Estimated by a model fitted to DFT

formula, space group, case, method, result
alpha-Al2O3, R-3c, Zr_Al substitution paired with a K_i interstitial, surrogate HSE06, binding energy (positive if they attract) (Zr_Al(-1) + K_i(+1) → Zr_Al–K_i(0)) 1.2 eV
HfO2, Pca21, W at a Hf site next to an O vacancy, ML-predicted HSE06, complex binding energy for total charge -6 1.07 eV
m-ZrO2, -, Y on Zr's site next to interstitial Cl, ML-HSE06, binding energy (positive if they attract) (Y_Zr(0) + Cl_i(+2) → Y_Zr–Cl_i(+2)) 0.89 eV
"Hf0.5Zr0.5O2 in hafnia's polar orthorhombic form, with Hf and Zr in alternate (001) planes", -, V_Zr-F_i pair, estimated HSE06, stabilization energy of the pair in v_Zr(-2) + F_i(-1) → v_Zr–F_i(-3) 1.53 eV
alpha-quartz SiO2, -, "complex of the oxygen vacancy and an extra, interstitial potassium atom", surrogate HSE06, binding energy (positive if they attract) (between neutral defects) 1.57 eV
4H-SiC, P63mc, nearest-neighbour configuration of the Cu interstitial and Si substituting for C, ML-estimated HSE06, defect-pair binding energy for Si_C(0) + Cu_i(-1) → Si_C–Cu_i(-1) 0.47 eV